tetragonal barium titanate (100)/zinc-blende indium nitride (100) by ML-r²SCAN+rVV10 with HSE06 band edges => valence offset (film less substrate) -1.32 eV
cubic lithium chloride (100)/trigonal barium zincate (10-10) by ML-r²SCAN+rVV10 with HSE06 band edges => valence offset (film less substrate) -1.37 eV
spinel zinc rhodium oxide (111)/tetragonal tungsten trioxide (001) by ML-r²SCAN+rVV10 with HSE06 band edges => valence offset (film less substrate) 0.92 eV
Fm-3m AgBr(100) on P2/c InTaO4(010) by ML-r²SCAN+rVV10 with HSE06 band edges => valence offset (film less substrate) 1.70 eV
trigonal gallium phosphate (10-10)/tetragonal lead titanate (100) by ML-r²SCAN+rVV10 with HSE06 band edges => valence offset (film less substrate) -3.99 eV
orthorhombic nickel ferrite (010) [spinel (110)]/tetragonal BST50(110) [perovskite (100)] by ML-r²SCAN+rVV10 with HSE06 band edges => valence offset (film less substrate) 0.66 eV
tetragonal BST50(110) [perovskite (100)]/trigonal Ag2BaS2(0001) by ML-r²SCAN+rVV10 with HSE06 band edges => valence offset (film less substrate) -1.57 eV
hexagonal CaAgP(10-10)/tetragonal copper zinc germanium sulfide (001) by ML-r²SCAN+rVV10 with HSE06 band edges => valence offset (film less substrate) 1.42 eV